Task: estimate the ML-DFT-HSE06 result for ordered InAs0.8P0.2 (#160).
Answer: predicted band gap 0.53 eV

Task: estimate the ML model of a dielectric-dependent hybrid + SOC result for the Ba0.5Pb0.5SnO3–YLuO3 heterointerface, (001) orientation, at the in-plane lattice constant of LaLuO3 (remark: this method failed a lab check).
Answer: band offset CBM(second layer) − CBM(first layer) 3.75 eV

Q: What does ML-HSE06 + SOC give for MgS0.4375Se0.5625/Al0.1875Ga0.8125As0.3125Sb0.6875 on GaAs(110) (remark: this method failed a lab check)?
A: The band offset CBM(second layer) − CBM(first layer) is -0.25 eV.

Task: estimate the ML model of the study of a defect (r²SCAN, against HSE06's band edges) result for Er on Zn's site in HgZn3O4 (Pmn21) (remark: further charges may be stable).
Answer: E_form (mid-gap Fermi level, growth conditions favoring the defect) 0.06 eV

Q: What does ML-DFT-r2SCAN give for the (111) surface of lithium barium oxide LiBaO (#129)?
A: The specific surface energy is 0.37 J m-2.

Task: estimate the ML-r²SCAN+rVV10 result for the (112) surface of bismuth copper selenide BiCuSe (#62).
Answer: specific surface energy 0.46 J m-2

Q: What does ML-r²SCAN+rVV10 give for amorphous AlSiOxNy (Al:Si = 63:37, O:N = 93:7) (remark: a learned potential made the glass)?
A: The Young's modulus E is 125 GPa.

Task: estimate the ML-DFT-HSE06 result for the Si self-interstitial in Al2Si2S7 (#15) (remark: further charges may be stable).
Answer: (0/−) defect level above the top of the valence band 2.63 eV

Q: What does ML-DFT-r2SCAN give for the (121) surface of Tm2AlMn2 intermetallic (#71)?
A: The E_vac − EF is 3.58 eV.

Q: What does ML-r²SCAN+rVV10 give for amorphous Ge43S39Se18 (remark: a learned potential made the glass)?
A: The Young's modulus E is 26.3 GPa.

Task: estimate the ML-r²SCAN+rVV10 result for 2H delafossite AgAlO2(11-20) covered by cubic CuBr(110) (remark: this method failed a lab check).
Answer: work of separation (WoS) 0.71 J m-2

Task: estimate the ML-HSE06 + SOC result for the GaAsSb (Sb content 25%)–In0.5Al0.5As0.5P0.5 heterointerface, (001) orientation, at the in-plane lattice constant of AlAs0.6875Sb0.3125 (remark: this method failed a lab check).
Answer: band offset CBM(second layer) − CBM(first layer) 0.42 eV

Q: What does ML-DFT-r2SCAN give for the (311) surface of niobium technetium germanide NbTc2Ge (#225)?
A: The specific surface energy is 2.47 J m-2.

Q: What does ML-DFT-r2SCAN give for SiO2/HfO2 (amorphous, oxide dipole layer with Ba/Sm = 75/25) (remark: a learned potential made the glass; this method failed a lab check; the HfO2 is largely crystalline)?
A: The ΔVth is -1.187 V.

Task: estimate the ML-r²SCAN+rVV10 result for single-layer WSe2 in contact with Zn(0001).
Answer: unrelaxed W_sep 0.43 J m-2

Q: What does ML-DFT-r2SCAN give for CuBe2BS4 (#121) (300 K)?
A: The lattice thermal conductivity without isotope scattering is 23.2 W m⁻¹ K⁻¹.